Properties predicted by machine learning for materials that may not exist (not first-principles results):

* Ti₃NbCo₄ (P4/mmm): ML-r²SCAN atomisation energy per atom 5.26 eV per atom
* BaSrMg₂Nb₂Ga₂O₁₂ (Pc): ML-r²SCAN atomisation energy per atom 5.84 eV per atom
* Si₂Ni₉Se (P6₃mc): ML-r²SCAN atomisation energy per atom 4.71 eV per atom
* AgAsZn₂O₆(O₂) (P1): ML-r²SCAN atomisation energy per atom 3.64 eV per atom
* La₂Re₃B₇ (Pcca): ML-r²SCAN atomisation energy per atom 6.72 eV per atom
* CsZnPO4 (P21/m): ML-r²SCAN atomisation energy per atom 4.67 eV per atom
* Au5Ag6Bi4Te18 (C2/m): ML-r2SCAN+rVV10 atomisation energy per atom 2.90 eV per atom
* KBGe₃ClF₉ (P2₁3): ML-r²SCAN atomisation energy per atom 4.30 eV per atom